Estimates, from a fitted model

For each compound: ML-estimated Vickers hardness [gigapascals]; ML-estimated melting point [K]; ML-estimated enthalpy of formation [eV/atom]
Eu0.694La0.306Fe0.7Pt0.3As2: 4.43, 1493, -0.9
Yb6Sn2Ge8Co3: 4.64, 1326, -0.65
Yb5Sm3O12: 8.8, 2599, -3.8
Fe3Re7: 9.5, 2271, 0.00
NdB4Ru: 19.7, 2360, -0.61
AlBa2O: 2.42, 1184, -1.5
CuCo9CdCsS14: 4.96, 1292, -0.60
Ru2Rb3I9: 0.87, 693, -0.8